Machine-learning estimates, not calculations

Task: estimate the estimated r2SCAN+rVV10 result for P6/mmm NdGa2(0001) on P4/mmm BaNb4O6(001).
Answer: interfacial work of separation 2.16 J m-2